Rough figures, taken from calculations and perturbed at random

{"compound": "zircon-type hafnium silicate", "system": "N_O–N_O", "method": "approximate hybrid DFT (HSE06)", "transition level below conduction band (+1/0) [eV]": 5.09}